Output of a DFT surrogate (not first-principles results).

Task: estimate the ML-r²SCAN result for glassy Zr–Te (82 at.% Zr and 18 at.% Te) (remark: a learned potential made the glass).
Answer: ΔE$_f$ -0.29 eV atom⁻¹

Task: estimate the ML-r²SCAN result for glassy La$_{0.45}$Si$_{0.41}$Al$_{0.14}$O$_x$ (remark: a learned potential made the glass).
Answer: formation energy E$_f$ -3.36 eV atom⁻¹

Q: What does ML-r2SCAN on a learned potential's paths give for Si diffusion via vacancies in ScAlSiO$_5$ (C2/c) (ion charge: 2, path: the easiest)?
A: The diffusion barrier is 2.65 eV.

Q: What does ML-r2SCAN with HSE06's shift give for glassy germanium dioxide (remark: a learned potential made the glass; this method failed a lab check)?
A: The predicted Tauc gap energy E$_T$ is 4.89 eV.

Q: What does ML-r²SCAN give for the (100) surface of Ca2MgInSn8 (Cmcm)?
A: The work function Φ is 3.83 eV.

Q: What does ML-r2SCAN+rVV10 give for Cu(111) on Sr-ended SrHfO3(010) (orthorhombic perovskite structure) (remark: this method failed a lab check)?
A: The work of separation (WoS) is 0.93 J/m².

Task: estimate the ML-r2SCAN+rVV10 result for single-layer PtTe$_2$/Cd (0001).
Answer: work per unit area to rigidly separate the interface 0.57 J/m²

Q: What does ML-DD-RSH-CAM give for N on S's site in BPS4 (I222) (remark: further charges may be stable)?
A: The acceptor ionization energy (0/−) is 1.61 eV.

Q: What does ML-r²SCAN give for melt-quenched amorphous Ni–Fe–Sr–P (42 at.% Ni, 18 at.% Fe, 12 at.% Sr and 28 at.% P) (remark: a learned potential made the glass)?
A: The density ρ is 6.08 g/cm³.

Q: What does ML-r2SCAN+rVV10 give for a film of I4/mmm Cs$_2$HgO$_2$ (110) on Pm-3m BaSnO$_3$ (110) (remark: this method failed a lab check)?
A: The work of interfacial separation is 0.72 J/m².

Q: What does ML-r2SCAN+rVV10 give for Hf$_2$In (Pnma)?
A: The bulk elastic modulus is 113 GPa.

Q: What does ML-r2SCAN+rVV10 give for K$_2$La$_3$P$_4$Ru$_5$S$_2$ (P-6m2)?
A: The G-modulus is 41.8 GPa.

Q: What does ML-r²SCAN give for CuMg2AlS4 (I-42m) (at 300 K)?
A: The k$_L$ (no isotope scattering) is 6.8 W/m-K.

Task: estimate the ML-r2SCAN+rVV10 result for amorphous Sn41Mg29Ge24W6 oxide (remark: a learned potential made the glass).
Answer: density ρ 5.39 g/cm³

Q: What does ML-r2SCAN+rVV10 give for a film of Pm-3m TmAu (110) on P6$_3$/m Nb$_3$S$_4$ (10-10) (remark: this method failed a lab check)?
A: The work of interfacial separation is 1.96 J/m².

Task: estimate the ML-r2SCAN+rVV10 result for monolayer TiS3 on Ga(010).
Answer: work per unit area to rigidly separate the interface 1.04 J/m²